Formula, Symmetry, Case, Method, Remark, Result
B2O3-SiO2-P2O5 glass (molar ratio 34.3:50.7:14.9), -, -, ML-r²SCAN with HSE06's shift, a learned potential made the glass; this method failed a lab check, predicted Tauc gap 7.84 eV
"β-In0.25Ga1.75O3/β-Al2S3 heterostructure, coherently strained to (−201)-oriented β-Ga2O3", -, -, an ML model of a dielectric-dependent hybrid + spin-orbit coupling, this method failed a lab check, CBO (β-Al2S3 − β-In0.25Ga1.75O3) 0.38 eV
Cd2 Ge7 O16, "P-4b2, no. 117", -, ML-r²SCAN, -, effective mass of holes 9.8 m0
Cu7 Pt1 Rh4 Y12, "Cmmm, no. 65", -, ML-r²SCAN, -, plasma frequency 3.85 eV
Al1 As1 S1 Zn1, "R3m, no. 160", substitutional C on the As site (CAs), ML-DD-RSH-CAM, further charges may be stable, acceptor level (0/1-) above Ev 0.07 eV
Pt3 Si4 V1 Y2, "P-4m2, no. 115", -, ML-r²SCAN, -, G 65 GPa
half-Heusler CePdBi, -, -, ML-r²SCAN+rVV10 and HSE06, -, optical dielectric constant 16.9
amorphous Ni89Si7Ca4 oxide, -, -, ML-r²SCAN with HSE06's shift, a learned potential made the glass; this method failed a lab check, predicted Tauc gap 4.03 eV